Properties predicted by machine learning for materials that may not exist

| Crystal | Space group | Theory | Energy of formation [eV/atom] |
|---|---|---|---|
| PrZnGa3 | R-3m | ML-DFT-r2SCAN | -0.5 |